Rough figures, taken from calculations and perturbed at random.

The conduction-band offset (ZnS0.4375Te0.5625 minus Ge) that approximate HSE06 with spin–orbit coupling assigns to Ge/ZnS1−xTex (x = 0.5625) (substrate: Ge(110)) (remark: this method failed a lab check: barrier for electrons) is about 0.38 eV.
If approximate PBE0 is used for a pair made of a Zn vacancy and Ag substituting for Zn (V(Zn)–Ag(Zn)) in ZnO, the resulting E(0/+) - E_VBM is 1.0 eV.
For Co-vacancy-assisted migration of Co-site Ga in hcp Co, the energy barrier for three-dimensional migration at the approximate r²SCAN level of theory is 0.78 eV.
The table lists the approximate HSE06 with spin–orbit coupling conduction-band offset (Si0.875Ge0.125 minus Si) for Si/Si0.875Ge0.125 on Si0.75Ge0.25(001) as about -0.12 eV.
Within approximate r²SCAN, the complex binding energy ((Mg(Si)-F(i)) (q = -1) formed from Mg(Si) (q = -2) + F(i) (q = +1), energy released on pairing) for Mg on Si's site next to interstitial F in 4H-SiC (P63mc) comes to 2.4 eV.
With exchange and correlation described by approximate r2SCAN+rVV10 with HSE06 band edges, the φBp for monolayer ZrSe2 supported on WSi2(110) (remark: this method failed a lab check: a barrier's change between two contacts, against spectra) is 0.42 eV.
Approximate r2SCAN+rVV10 with HSE06 band edges valence-band offset (AlInN2 minus P) for AlInN2(100) [wurtzite (11-20)] on a P(010) substrate: -1.8 eV.
For the metastable E(+/2+) - E_VBM of a pair made of H at an interstitial site and As substituting for Si (H(i)–As(Si)) in zincblende Si0.5Ge0.5 (alloy in an ordered configuration) (remark: As_Si–H_i can rearrange into a lower defect), approximate HSE06 yields about 0.42 eV.
The approximate r²SCAN number for the vacancy–solute binding energy (positive values indicate attraction) of Ti-vacancy-assisted migration of Ti-site Sn in hcp Ti is about 0.2 eV.
What does approximate HSE06 give for the complex binding energy (p-type limit, EF = Ev, energy released on pairing) of a pair made of H at an interstitial site and N substituting for O (H(i)–N(O)) in α-Al2O3 (R-3c) (remark: N_O–H_i(+4) may not be converged; the host may rearrange around N_O–H_i(+4); N_O(+4) may not be converged)? about -1.22 eV.
The approximate r²SCAN functional places the migration energy for two-dimensional diffusion in the (1 0 0) plane for He migration by the interstitial mechanism in ZrO2 (P21/c, monoclinic, charge 0) at about 1.20 eV.
The approximate r²SCAN E(impurity at interface) − E(impurity in bulk Si) for the Si0.75Ge0.25/Si(001) heterojunction with S on an interfacial Ge or Si site (0.84×10¹⁴ cm⁻²) (remark: the alloy is an ordered stand-in) is -0.1 eV.
For a pair made of Se substituting for As and B substituting for Ga (Se(As)–B(Ga)) in GaAs, approximate HSE06 gives the complex binding energy (neutral defects, energy released on pairing) as -0.52 eV.
